These calculated values have been blurred a little, so none is exact

The Ti-Zr pair (Ti_Hf–Zr_Hf) in monoclinic HfO₂ was studied in approximate HSE06, where its E_b (Ti_Hf⁰ + Zr_Hf⁰ ⇌ (Ti_Hf–Zr_Hf)⁰, energy cost of separating the pair) equals 0.04 eV.
Diffusion of the Sc_Al-V_Al complex in corundum Al₂O₃ (triply negative) was studied in approximate r²SCAN, where its 3D migration barrier equals 2.58 eV.
The F-vacancy pair (F_O–V_O) in HfO₄Zr [Pc] (long-range-ordered alloy) was studied in approximate HSE06, where its E_c − ε(+1/0) equals 0.42 eV.
Be replacing Si adjacent to vanadium replacing Si in 4H-CSi was studied in approximate HSE06, where its ε(-1/-2) − E_v equals 1.57 eV.